Surrogate-model predictions

ML-predicted r2SCAN+rVV10 predicts that HoRh(110) on YB2(10-10) has a work of separation of 3.82 J/m². ML-predicted r2SCAN+rVV10 predicts that TaSe3(10-1) on Ba3Nb2O8(0001) (remark: this method failed a lab check: work of separation) has a work of separation of 0.29 J/m². ML-predicted r2SCAN+rVV10 gives Ca2Nb2O7(110) on BaZrO3(110) a work of separation of 1.16 J/m². ML-predicted r2SCAN+rVV10 predicts that SnO(001) on SrCaSn(001) has a work of separation of 0.49 J/m². ML-predicted r2SCAN+rVV10 gives Pm-3m TaIr3(111) on I4/mmm In(110) a work of separation of 2.93 J/m². ML-predicted r2SCAN+rVV10 gives AlP(110) on LaGaO3(100) a work of separation of 2.11 J/m². ML-predicted r2SCAN+rVV10 predicts that I4/mmm Bi2O2Se(101) on C2/c ZrMo2O8(20-1) has a work of separation of 0.63 J/m². ML-predicted r2SCAN+rVV10 predicts that Ti(0001)/monoclinic tungsten trioxide-structured WO3(001) (remark: this method failed a lab check: a work of adhesion's change between two substrates) has a work of separation of 3.78 J/m².